# Estimates from a network trained on simulations for known or invented materials

When antisite tellurium on the chromium sublattice (Te<sub>Cr</sub>) in tetragonal CsCrTe (P4/nmm) is calculated with ML-r²SCAN with HSE06 band edges (remark: further charges may be stable), the transition level above valence band (0/-1) is 0.89 eV.
We ran ML-HSE06 hybrid DFT on tellurium-site nitrogen (N<sub>Te</sub>) in monoclinic Cu<sub>2</sub>HfTe<sub>2</sub>Se (C2/m) (remark: further charges may be stable) and found that its transition level above valence band (0/-1) is 0.02 eV.
We ran ML-HSE06 hybrid DFT on In on Sn's site in MgSn(BO3)2 (R-3) (remark: further charges may be stable) and found that its transition level above valence band (0/-1) is 0.90 eV.
When carbon-site gallium (Ga<sub>C</sub>) in triclinic C<sub>16</sub>H<sub>23</sub>NO<sub>8</sub> (P1) is calculated with ML-r²SCAN with HSE06 band edges (remark: further charges may be stable), the transition level above valence band (0/-1) is 3.05 eV.
We ran ML-r²SCAN with HSE06 band edges on strontium-site lithium (Li<sub>Sr</sub>) in orthorhombic Sr<sub>2</sub>Si (distrontium silicide) (Pnma) (remark: further charges may be stable) and found that its transition level above valence band (0/-1) is 0.01 eV.
When sulfur-site nitrogen (N<sub>S</sub>) in monoclinic NbS<sub>3</sub> (niobium trisulfide) (P2<sub>1</sub>/c) is calculated with ML-HSE06 hybrid DFT (remark: further charges may be stable), the transition level above valence band (0/-1) is 0.93 eV.
When O vacancy in BaSbO2Br (Cmcm) is calculated with ML-DD-RSH-CAM (remark: further charges may be stable), the transition level above valence band (0/-1) is 4.09 eV.
We ran ML-r²SCAN with HSE06 band edges on arsenic-site selenium (Se<sub>As</sub>) in trigonal BAsO<sub>4</sub> (boron arsenate) (P3<sub>1</sub>21) (remark: further charges may be stable) and found that its transition level above valence band (0/-1) is 4.40 eV.
We ran ML-r²SCAN with HSE06 band edges on germanium-site vanadium in triclinic ordered Ge<sub>0.3125</sub>Si<sub>0.6875</sub> (P1) (remark: further charges may be stable) and found that its transition level above valence band (0/-1) is 0.62 eV.
When a vacant scandium site (Va<sub>Sc</sub>) in orthorhombic MgSc<sub>2</sub>SnO<sub>6</sub> (Amm2) is calculated with ML-HSE06 hybrid DFT (remark: further charges may be stable), the transition level above valence band (0/-1) is 1.45 eV.
We ran ML-r²SCAN with HSE06 band edges on magnesium-site nickel (Ni<sub>Mg</sub>) in orthopyroxene magnesium metagermanate (remark: further charges may be stable) and found that its transition level above valence band (0/-1) is 5.07 eV.
When Ga on Nd's site in RbNdMo2O8 (Pbcn) is calculated with ML-HSE06 hybrid DFT (remark: further charges may be stable; 4f levels left out), the transition level above valence band (0/-1) is 4.56 eV.
When N on P's site in Sr2CaP2 (Ibam) is calculated with ML-HSE06 hybrid DFT (remark: further charges may be stable), the transition level above valence band (0/-1) is 1.82 eV.
We ran ML-r²SCAN with HSE06 band edges on tellurium-site bromine (Br<sub>Te</sub>) in monoclinic LaCuTeS (P2<sub>1</sub>/c) (remark: further charges may be stable) and found that its transition level above valence band (0/-1) is 1.26 eV.
We ran ML-DD-RSH-CAM on calcium-site lithium (Li<sub>Ca</sub>) in triclinic CaHfTiSe<sub>5</sub> (P-1) (remark: further charges may be stable) and found that its transition level above valence band (0/-1) is 0.04 eV.
We ran ML-DD-RSH-CAM on a vacant tellurium site (Va<sub>Te</sub>) in cubic ordered ZnTe<sub>0.25</sub>Se<sub>0.75</sub> (P-43m) (remark: further charges may be stable) and found that its transition level above valence band (0/-1) is 2.31 eV.
We ran ML-DD-RSH-CAM on lanthanum-site gadolinium (Gd<sub>La</sub>) in cubic Ca<sub>3</sub>LaSb<sub>3</sub> (P2<sub>1</sub>3) (remark: further charges may be stable; 4f levels left out) and found that its transition level above valence band (0/-1) is 1.15 eV.
We ran ML-DD-RSH-CAM on indium-site cobalt (Co<sub>In</sub>) in cubic ordered InAs<sub>0.75</sub>P<sub>0.25</sub> (P-43m) (remark: further charges may be stable) and found that its transition level above valence band (0/-1) is 0.12 eV.
When Li on Mg's site in Mg2Ge (Fm-3m) is calculated with ML-DD-RSH-CAM (remark: further charges may be stable), the transition level above valence band (0/-1) is 0.01 eV.
When a vacant sulfur site (Va<sub>S</sub>) in cubic Li<sub>4</sub>Zr<sub>3</sub>S<sub>8</sub> (P4<sub>1</sub>32) is calculated with ML-DD-RSH-CAM (remark: further charges may be stable), the transition level above valence band (0/-1) is 2.97 eV.
When copper-site scandium (Sc<sub>Cu</sub>) in cubic Cu<sub>3</sub>VSe<sub>4</sub> (copper vanadium selenide) (P-43m) is calculated with ML-HSE06 hybrid DFT (remark: further charges may be stable), the transition level above valence band (0/-1) is 1.24 eV.
We ran ML-HSE06 hybrid DFT on a vacant H site in MgRuS4·H2S (P-1) (remark: further charges may be stable) and found that its transition level above valence band (0/-1) is 1.32 eV.
When vanadium-site cobalt (Co<sub>V</sub>) in orthorhombic LaVO<sub>4</sub> (lanthanum vanadate) (Pbcn) is calculated with ML-HSE06 hybrid DFT (remark: further charges may be stable), the transition level above valence band (0/-1) is 1.65 eV.
We ran ML-r²SCAN+rVV10 with HSE06 band edges on Li on Zn's site in Li2ZnSiTe4 (I-4) (remark: further charges may be stable) and found that its transition level above valence band (0/-1) is 0.27 eV.